Estimates from a network trained on simulations for real and hypothetical materials.

Calculations on the monoclinic Bi2In4S9(001)/orthorhombic Sb2S3(101) heterojunction, fit 2 with ML-r2SCAN+rVV10 with HSE06 band edges yield a valence band step from Sb2S3 to Bi2In4S9 of -0.28 eV. With ML-r2SCAN+rVV10 with HSE06 band edges, we obtain for the rhombohedral KTbS2(10-14)/tetragonal SrTiO3(210) heterojunction (remark: 4f levels left out) a valence band step from SrTiO3 to KTbS2 of 1.18 eV. With ML-r2SCAN+rVV10 with HSE06 band edges, we obtain for the orthorhombic GeS(001)/orthorhombic Sr2Ta2O7(010) heterojunction, fit 2 a valence band step from Sr2Ta2O7 to GeS of 2.68 eV. Calculations on the orthorhombic GeF2(011)/trigonal Ag2BaS2(0001) heterojunction with ML-r2SCAN+rVV10 with HSE06 band edges yield a valence band step from Ag2BaS2 to GeF2 of -1.58 eV. Calculations on the tetragonal Si3Ge(112) [diamond structure (110)]/rhombohedral BaTiO3(11-20) heterojunction with ML-r2SCAN+rVV10 with HSE06 band edges yield a valence band step from BaTiO3 to Si3Ge of 3.42 eV. Calculations on the rhombohedral RbLaS2(0001)/rhombohedral Ba3Nb2O8(01-12) heterojunction with ML-r2SCAN+rVV10 with HSE06 band edges yield a valence band step from Ba3Nb2O8 to RbLaS2 of 3.64 eV. With ML-r2SCAN+rVV10 with HSE06 band edges, we obtain for the orthorhombic CaZrO3(010)/trigonal BaMg2Sb2(0001) heterojunction, fit 2 a valence band step from BaMg2Sb2 to CaZrO3 of -3.80 eV. With ML-r2SCAN+rVV10 with HSE06 band edges, we obtain for the cubic CaSe(100)/tetragonal Mg2NF(001) heterojunction a valence band step from Mg2NF to CaSe of 0.19 eV. Calculations on P-4m2 AlInAs2(100) [zincblende (110)] on F-43m TiCoSb(110) with ML-r2SCAN+rVV10 with HSE06 band edges yield a valence band step from TiCoSb to AlInAs2 of -0.33 eV. With ML-r2SCAN+rVV10 with HSE06 band edges, we obtain for the trigonal Cs2PtC2(10-10)/cubic BaF2(110) heterojunction, fit 2 a valence band step from BaF2 to Cs2PtC2 of 5.84 eV. Calculations on the rhombohedral MoS2(0001)/trigonal Tm2O2S(0001) heterojunction with ML-r2SCAN+rVV10 with HSE06 band edges (remark: 4f levels left out) yield a valence band step from Tm2O2S to MoS2 of 0.28 eV. Calculations on P-3m1 AgScSe2(0001) on P63/mmc WSe2(0001) with ML-r2SCAN+rVV10 with HSE06 band edges yield a valence band step from WSe2 to AgScSe2 of 1.00 eV. Calculations on the tetragonal AlGaAs2(100) [zincblende (110)]/hexagonal ZnO(10-10) heterojunction with ML-r2SCAN+rVV10 with HSE06 band edges yield a valence band step from ZnO to AlGaAs2 of 2.11 eV. With ML-r2SCAN+rVV10 with HSE06 band edges, we obtain for F-43m AlAs(110) on R-3m SrCN2(01-12), fit 2 a valence band step from SrCN2 to AlAs of 2.16 eV. Calculations on the cubic Si(100)/rhombohedral RbYS2(0001) heterojunction with ML-r2SCAN+rVV10 with HSE06 band edges yield a valence band step from RbYS2 to Si of 0.08 eV. Calculations on the trigonal Cs2PtC2(10-10)/rhombohedral AlF3(0001) heterojunction with ML-r2SCAN+rVV10 with HSE06 band edges yield a valence band step from AlF3 to Cs2PtC2 of 7.04 eV. Calculations on Fm-3m LiBr(100) on Pm-3m PbTiO3(100) with ML-r2SCAN+rVV10 with HSE06 band edges yield a valence band step from PbTiO3 to LiBr of 0.24 eV. With ML-r2SCAN+rVV10 with HSE06 band edges, we obtain for the cubic Cu3TaTe4(110)/hexagonal ZnO(0001)A heterojunction a valence band step from ZnO to Cu3TaTe4 of 1.72 eV. With ML-r2SCAN+rVV10 with HSE06 band edges, we obtain for the cubic ScF3(110)/cubic ZrO2(110) heterojunction, fit 3 a valence band step from ZrO2 to ScF3 of -2.70 eV. With ML-r2SCAN+rVV10 with HSE06 band edges, we obtain for the orthorhombic K2Se3(010)/tetragonal Ba2HfS4(001) heterojunction a valence band step from Ba2HfS4 to K2Se3 of 0.18 eV. With ML-r2SCAN+rVV10 with HSE06 band edges, we obtain for the orthorhombic GeS(100)/rhombohedral GeTe(11-20) heterojunction a valence band step from GeTe to GeS of -0.37 eV. Calculations on the monoclinic NiWO4(120)/TiO2(100) [P42/mnm] heterojunction with ML-r2SCAN+rVV10 with HSE06 band edges yield a valence band step from TiO2 to NiWO4 of 0.53 eV. Calculations on the cubic Cs2PbCl6(111)/cubic LiAlSi(110) heterojunction with ML-r2SCAN+rVV10 with HSE06 band edges yield a valence band step from LiAlSi to Cs2PbCl6 of -2.43 eV. With ML-r2SCAN+rVV10 with HSE06 band edges, we obtain for the orthorhombic ZnSb(010)/orthorhombic GdAlO3(100) heterojunction (remark: 4f levels left out) a valence band step from GdAlO3 to ZnSb of 3.85 eV.